Values estimated by a neural network for possibly hypothetical materials (not calculations)

AlSb/In0.3125Al0.6875As0.125Sb0.875 heterojunction on InAs(110) by ML-HSE06 + spin-orbit coupling (remark: this method failed a lab check) => band offset CBM(In0.3125Al0.6875As0.125Sb0.875) − CBM(AlSb) -0.03 eV
N2OSi2 (Pbcn), Si/N site exchange, charge: 0 by ML-DFT-r2SCAN => antisite pair formation energy (nearby sites) 9.78 eV
amorphous silicon aluminum scandium oxide (Al/(Si+Al+Sc) = 0.42, Sc/(Si+Al+Sc) = 0.07) by an ML model of a learned potential => density (d) 2.52 g/cm^3
Zr3O (0001)/ScAlO3 (110) contact by ML-r2SCAN+rVV10 with HSE06 band edges (remark: this method failed a lab check) => Schottky barrier height for electrons 2.18 eV
PbSO3 (P21/m), (101) surface by ML-DFT-r2SCAN => ionisation energy 6.12 eV
GeHfNb (001) (Pnma) by ML-DFT-r2SCAN => WF 4.11 eV
AuClIPuZr (R-3m) by ML-r2SCAN+rVV10 => estimated E_gap 0.00 eV
NpRh (Pm-3m) by ML-DFT-r2SCAN => estimated E_gap 0.00 eV